These calculated values have been blurred a little, so none is exact

According to approximate hybrid DFT (HSE06), the F<sub>O</sub>–Sc<sub>Zr</sub> center in monoclinic ZrO<sub>2</sub> has an association energy (> 0 is attractive) for Fermi energy at mid-gap of 0.64 eV.
According to approximate hybrid DFT (HSE06), C on Si's site next to N on Si's site in diamond cubic Si [Fd-3m] has an association energy (> 0 is attractive) for (C<sub>Si</sub>-N<sub>Si</sub>)′ from C<sub>Si</sub><sup>×</sup> + N<sub>Si</sub>′ of 0.73 eV.
At the approximate hybrid DFT (HSE06) level, the Ge<sub>Al</sub>–Si<sub>Al</sub> center in AlN shows an association energy (> 0 is attractive) for (Ge<sub>Al</sub>-Si<sub>Al</sub>)<sup>••</sup> from Ge<sub>Al</sub><sup>•</sup> + Si<sub>Al</sub><sup>•</sup> of -0.5 eV.
At the approximate DFT (r2SCAN) level, diffusion of interstitial titanium in 3C-SiC (4+ charge state) shows a barrier to long-range migration in three dimensions of 3.76 eV.
At the approximate hybrid DFT (HSE06) level, Mg on In's site next to Si on In's site in bixbyite In2O3 [Ia-3] shows an association energy (> 0 is attractive) for Fermi energy at the conduction band edge of 0.58 eV.
At the approximate hybrid DFT (HSE06) level, the Ca<sub>Ga</sub>–Mg<sub>Ga</sub> center in GaN (remark: the host may rearrange around Ca_Ga–Mg_Ga(+1)) shows an association energy (> 0 is attractive) for Fermi energy at the valence band edge of 0.79 eV.
At the approximate hybrid DFT (HSE06) level, Si on Hf's site next to Y on Hf's site in HfO2 [Pca21] (remark: the host may rearrange around Si_Hf–Y_Hf(+1); the host may rearrange around Si_Hf–Y_Hf(+2)) shows a (2+/1+) charge transition level above the VBM of 0.67 eV.
According to approximate DFT (r2SCAN), He migration by the interstitial mechanism in ZnSe [F-43m] (zinc-blende, charge 0) has a barrier to long-range migration in three dimensions of 0.22 eV.
At the approximate hybrid DFT (HSE06) level, the Al<sub>Ga</sub>–Li<sub>Ga</sub> center in monoclinic Ga<sub>2</sub>O<sub>3</sub> shows a (1+/0) charge transition level below the CBM of 2.9 eV.
At the approximate hybrid DFT (HSE06) level, the Ga<sub>Si</sub>–O<sub>i</sub> center in zinc-blende SiGe (an ordered alloy) shows an association energy (> 0 is attractive) for neutral defects of 0.08 eV.
At the approximate hybrid DFT (HSE06) level, Si on As's site next to a vacancy of B in cubic BAs [F-43m] (remark: at or just beyond a band edge in HSE06) shows a (1+/0) charge transition level above the VBM of -0.02 eV.
At the approximate DFT (r2SCAN) level, Fe migration by the interstitial mechanism in Ge [Fd-3m] (diamond-cubic, charge 0, unpaired electrons: 2) (remark: The search reached its limit of time before it had tried every likely hop, so a lower path is likelier than usual; By the program's test, r2SCAN's top is a crossing of two electronic states, and not a smooth saddle) shows a barrier to long-range migration in three dimensions of 0.32 eV.
At the approximate hybrid DFT (HSE06) level, the Li<sub>Zn</sub>–V<sub>Zn</sub> center in InGaZnO<sub>4</sub> [P2/m] (an ordered alloy) (remark: the host may rearrange around Li_Zn–v_Zn(0); the host may rearrange around v_Zn(+1); a lower state of v_Zn(+1) may be missing) shows an association energy (> 0 is attractive) for (Li<sub>Zn</sub>-V<sub>Zn</sub>)<sup>×</sup> from Li<sub>Zn</sub>′ + V<sub>Zn</sub><sup>•</sup> of 0.66 eV.
According to approximate hybrid DFT (HSE06), the Si<sub>Al</sub>–Y<sub>Al</sub> center in α-Al<sub>2</sub>O<sub>3</sub> [R-3c] has a (1+/1−) charge transition level below the CBM of 1.44 eV.
At the approximate hybrid DFT (HSE06) level, the V<sub>N</sub>–V<sub>Si</sub> center in β-Si<sub>3</sub>N<sub>4</sub> (remark: v_Si can rearrange into a lower defect) shows an association energy (> 0 is attractive) for Fermi energy at mid-gap of 4.67 eV.
According to approximate hybrid DFT (HSE06), diffusion of interstitial bromine in GaP (1+ charge state) has a barrier to long-range migration in three dimensions of 0.47 eV.
At the approximate hybrid DFT (HSE06) level, the Mg<sub>Si</sub>–S<sub>O</sub> center in α-quartz SiO<sub>2</sub> (remark: Mg_Si–S_O(+3) has rearranged away from the named sites; Mg_Si–S_O(+3) may not be converged; the host may rearrange around Mg_Si–S_O(+3); the host may rearrange around Mg_Si(+1); a lower state of Mg_Si(+1) may be missing; S_O(+2) may not be converged; the host may rearrange around S_O(+2)) shows an association energy (> 0 is attractive) for (Mg<sub>Si</sub>-S<sub>O</sub>)<sup>•••</sup> from Mg<sub>Si</sub><sup>•</sup> + S<sub>O</sub><sup>••</sup> of 7.02 eV.
At the approximate DFT (r2SCAN) level, V<sub>P</sub>-mediated As<sub>P</sub> diffusion in InP (1- charge state) shows a barrier to long-range migration in three dimensions of 2.03 eV.
According to approximate hybrid DFT (HSE06), the V<sub>Ge</sub>–H<sub>i</sub> center in alpha-quartz GeO<sub>2</sub> (remark: v_Ge–H_i can rearrange into a lower defect) has a (0/1−) charge transition level above the VBM of 3.01 eV.
According to approximate DFT (r2SCAN), diffusion of interstitial cobalt in rutile SnO<sub>2</sub> (2+ charge state, unpaired electrons: 3) has a migration energy along [0 0 1] of 0.51 eV.
According to approximate hybrid DFT (HSE06), the N<sub>Te</sub>–V<sub>Te</sub> center in ZnTe (remark: N_Te–v_Te can rearrange into a lower defect; v_Te can rearrange into a lower defect) has an association energy (> 0 is attractive) for Fermi energy at mid-gap of 0.73 eV.
According to approximate DFT (r2SCAN), C migration by the vacancy mechanism in MgO [Fm-3m] (rock-salt, on O's site, paired with a vacancy of O, charge -2) has a barrier to long-range migration in three dimensions of 4.66 eV.
According to approximate hybrid DFT (HSE06), the C<sub>As</sub>–V<sub>As</sub> center in AlAs has a (0/2−) charge transition level above the VBM of 1.42 eV.
According to approximate hybrid DFT (HSE06), diffusion of interstitial hafnium in zinc-blende BN (2+ charge state) has a barrier to long-range migration in three dimensions of 4.09 eV.